Approximate values from a learned model for known or invented materials (not simulated directly).

With ML-r²SCAN, we obtain for a-Ni37W39Ir13P11 (remark: a learned potential made the glass) a formation energy of 0.03 eV/atom.
Calculations on C on As's site in CdAl4As4Se (R3m) with ML-r2SCAN with HSE06 band edges (remark: further charges may be stable) yield a transition level above valence band (0/-1) of 0.09 eV.
With ML-r²SCAN, we obtain for crystalline Ir3Al in contact with HfSiO4, with 2 O/nm² at the interface (remark: a learned potential made the glass; this method failed a lab check) an effective work function of 5.23 eV.
Calculations on HfC on top of AlN(0001) with ML-r2SCAN with HSE06 band edges (remark: this method failed a lab check) yield an electron barrier of 3.22 eV.
With ML-r2SCAN0, we obtain for Na8ZrO6 (R-3) (remark: without LO-TO splitting) a highest zone-center phonon frequency of 577 cm-1.
Calculations on melt-quenched amorphous Ge11Sn18Se71 with ML-r2SCAN+rVV10 (remark: a learned potential made the glass) yield a density of 4.63 g/cm³.
Calculations on Ni6Ge3Pd3PtRh (R-3) with ML-r²SCAN yield a plasma frequency of 3.12 eV.
With ML-r2SCAN+rVV10, we obtain for Cmcm NiB(010) on R-3c Ga2O3(0001) (remark: this method failed a lab check) a work of separation of 1.14 J/m².
With ML-r2SCAN+rVV10 with HSE06 band edges, we obtain for a bcc Cs(110) contact to cubic ZnTe(110) (remark: this method failed a lab check) an electron barrier of 0.52 eV.
Calculations on monolayer HfS2 supported on Zr(10-10) with ML-r2SCAN+rVV10 with HSE06 band edges (remark: this method failed a lab check) yield an electron barrier of 0.48 eV.
Calculations on the junction between AlGaN (Al content 43.75%) and Mg0.25Cd0.125Zn0.625O on GaN(0001) with ML-HSE06 + spin-orbit coupling (remark: this method failed a lab check) yield an electron barrier from the first layer into the second of -0.90 eV.
With ML-r²SCAN, we obtain for YC2 on top of Si(001) an interface energy of 0.24 J/m².